Ba4SnS5 (I4/m), (100) surface, from the bulk band edges / ML-HSE06 / valence band maximum below the vacuum level 4.28 eV
LaAgOS (1 0 1) (#129), from the bulk band edges / ML-r²SCAN / valence band maximum below the vacuum level 4.59 eV
Mg15SeS12O2 (1 -3 1) (#1), from the bulk band edges / ML-HSE06 / valence band maximum below the vacuum level 6.51 eV
Na2CeF6 (P321), (10-10) surface, from the bulk band edges / ML-r²SCAN / valence band maximum below the vacuum level 8.68 eV
SrLuCuS3 (0 1 0) (#2), from the bulk band edges / ML-r²SCAN / valence band maximum below the vacuum level 2.98 eV
Ca3GaS4I (Pnma), (011) surface, from the bulk band edges / ML-HSE06 / valence band maximum below the vacuum level 6.11 eV
HfNbSi2N5 (R3m), (11-20) surface, from the bulk band edges / ML-r²SCAN / valence band maximum below the vacuum level 4.55 eV
BaAl2Bi2O7 (R32), (11-20) surface, from the bulk band edges / ML-HSE06 / valence band maximum below the vacuum level 7.03 eV
Ba3Pd2B6O16 (1 1 2) (#2), from the bulk band edges / ML-HSE06 / valence band maximum below the vacuum level 7.08 eV
Pd(ZrF6)2 (0 0 1) (#2), from the bulk band edges / ML-HSE06 / valence band maximum below the vacuum level 11.41 eV
Cd3SSe2 (1 0 1) (#43), from the bulk band edges / ML-HSE06 / valence band maximum below the vacuum level 6.43 eV
Ba5Nb4O15 (10-10) (#165), from the bulk band edges / ML-r²SCAN / valence band maximum below the vacuum level 5.54 eV
In2O3 (1 1 0) (#114), from the bulk band edges / ML-r²SCAN / valence band maximum below the vacuum level 6.44 eV
CsBaH3 (1 0 0) (#62), from the bulk band edges / ML-HSE06 / valence band maximum below the vacuum level 4.60 eV
C6H5N3 (P1), (011) surface, from the bulk band edges / ML-r²SCAN / valence band maximum below the vacuum level 5.98 eV
BaGeO2 (P21/c), (001) surface, from the bulk band edges / ML-r²SCAN / valence band maximum below the vacuum level 3.50 eV